Calculated results with some random noise added

approximate HSE06 run on HfZrO₄ (Pc, No. 7), Ga–H defect pair (Ga_Hf–Hᵢ), an ordered alloy finished: binding energy (positive if they attract) (Ga_Hf(0) + H_i(+1) → Ga_Hf–H_i(+1)) = 0.31 eV
approximate HSE06 run on HfO2 (Pca21), Ti on Hf's site next to a vacancy of O finished: binding energy (positive if they attract) (Ti_Hf(-1) + v_O(0) → Ti_Hf–v_O(-1)) = 0.03 eV
approximate HSE06 run on 4H-SiC, C–Ti defect pair (C_Si–Ti_Si) finished: transition level above valence band (0/-1) = 2.89 eV
approximate HSE06 run on wurtzite AlN (P6₃mc, No. 186), Li–Y defect pair (Li_Al–Y_Al) finished: binding energy (positive if they attract) (Fermi level at the conduction band's bottom) = -0.16 eV
approximate HSE06 run on theta-Al₂O₃, Ga–N defect pair (Ga_Al–N_O) finished: binding energy (positive if they attract) (Fermi level at the conduction band's bottom) = 0.77 eV
approximate HSE06 run on alpha-quartz SiO₂ (P3₂21, No. 154), N–S defect pair (N_O–S_O) finished: transition level above valence band (0/-1) = 3.63 eV